Estimates for ideal, clean interfaces

[estimated r2SCAN+rVV10] P6/mmm LaGa2(10-11) on R-3m KDyS2(10-14) (remark: this method failed a lab check: work of separation): interfacial work of separation = 0.93 J m-2
[estimated r2SCAN+rVV10] NiAl(110)/Sr-terminated SrSnO3(010) (orthorhombic perovskite type) (remark: this method failed a lab check: a work of adhesion's change between two substrates): interfacial work of separation = 1.13 J m-2
[estimated r2SCAN+rVV10] Cmcm LaRh(001) on Fddd RuGa2(001) (remark: this method failed a lab check: work of separation): interfacial work of separation = 2.57 J m-2
[estimated r2SCAN+rVV10] bcc K(110) on L10 NbIr(110): interfacial work of separation = 1.04 J m-2
[estimated r2SCAN+rVV10] P63/mcm Hf5Si3(0001) on Pmn21 Cu2HgSiSe4(010) (remark: this method failed a lab check: work of separation): interfacial work of separation = 2.56 J m-2
[estimated r2SCAN+rVV10] bcc Mo(100) on C15 PrMg2(111): interfacial work of separation = 3.19 J m-2
[estimated r2SCAN+rVV10] cubic ZnAl2O4(111) on monoclinic Ta2O5(110): interfacial work of separation = 2.02 J m-2
[estimated r2SCAN+rVV10] hexagonal LaCu2(0001) on cubic CoSi2(111): interfacial work of separation = 2.98 J m-2
[estimated r2SCAN+rVV10] monoclinic Cu2SiSe3(010) on tetragonal SnO2(110): interfacial work of separation = 1.03 J m-2
[estimated r2SCAN+rVV10] I4/mcm Zr2Ni(110) on C2/m Nb6C5(11-1): interfacial work of separation = 4.21 J m-2
[estimated r2SCAN+rVV10] Pnma Na2S5(110) on F-43m CuI(110): interfacial work of separation = 0.38 J m-2
[estimated r2SCAN+rVV10] cubic NbC(100) on ε-GaSe(0001) (remark: this method failed a lab check: work of separation): interfacial work of separation = 0.59 J m-2
[estimated r2SCAN+rVV10] rhombohedral LaAlO3(10-14) on rhombohedral MgTiO3(01-12): interfacial work of separation = 1.4 J m-2
[estimated r2SCAN+rVV10] cubic CoCr2O4(110) on mullite-type Bi2Al4O9(100): interfacial work of separation = 1.54 J m-2
[estimated r2SCAN+rVV10] hcp Os(10-10) on orthorhombic Ca2Si(001) (remark: this method failed a lab check: work of separation): interfacial work of separation = 3 J m-2
[estimated r2SCAN+rVV10] I41/amd HfSiO4(101) on P21/c LaVO4(010): interfacial work of separation = 1.54 J m-2